a-Al2O3–FeZr interface by ML-DFT-r2SCAN (remark: a learned potential made the glass) -> unrelaxed work of separation 3.03 J/m²
a-Al2O3–largely disordered BaRu interface by ML-DFT-r2SCAN (remark: a learned potential made the glass) -> unrelaxed work of separation 2.52 J/m²
a-ZrO2–crystalline IrAu interface, with 7 O/nm² at the interface by ML-DFT-r2SCAN (remark: a learned potential made the glass) -> unrelaxed work of separation 2.09 J/m²
a-HfSiO4–crystalline Nb3Pt interface, with 2 O/nm² at the interface by ML-DFT-r2SCAN (remark: a learned potential made the glass) -> unrelaxed work of separation 2.23 J/m²
MgFe on amorphous Al2O3 by ML-DFT-r2SCAN (remark: a learned potential made the glass) -> unrelaxed work of separation 1.55 J/m²
Rh3Mn on amorphous HfO2 by ML-DFT-r2SCAN (remark: a learned potential made the glass) -> unrelaxed work of separation 1.81 J/m²
a-Al2O3–crystalline Ta3MoN4 interface by ML-DFT-r2SCAN (remark: a learned potential made the glass) -> unrelaxed work of separation 1.06 J/m²
a-ZrO2–Ga3Zr interface by ML-DFT-r2SCAN (remark: a learned potential made the glass) -> unrelaxed work of separation 1.28 J/m²